AlZn6CuTe2S6 (Cm) by ML-HSE06+D3 -> estimated band gap 2.3 eV
RhGa14AlS24 (P-31m) by ML-HSE06 -> estimated band gap 1.7 eV
Cs2InBTe5 (Cc) by ML-DD-RSH-CAM with spin-orbit coupling -> estimated band gap 2.2 eV
ZrMgCl6 (P-31c) by ML-HSE06 -> estimated band gap 4.9 eV
SbIn3Se6 (P2_1/m) by ML-DD-r2SCANH with spin-orbit coupling -> estimated band gap 1.3 eV
K2Si2O5·3H2O (R32) by ML-HSE06 -> estimated band gap 6.7 eV
CsSeS3 (P1) by ML-HSE06 -> estimated band gap 2.4 eV
Li6Be3I8Cl4 (Pca21) by ML-DD-r2SCANH with spin-orbit coupling -> estimated band gap 6.6 eV
In2ZnNa2S5 (Cm) by ML-G0W0 with spin-orbit coupling -> estimated band gap 2.7 eV
KSiB3S7 (Pna21) by ML-HSE06 -> estimated band gap 3.8 eV
HgFeTaKS4 (Pmm2) by ML-HSE06 -> estimated band gap 1.0 eV
FeNbMnSb3Br2O9 (P2_1/c) by ML-HSE06 -> estimated band gap 2.6 eV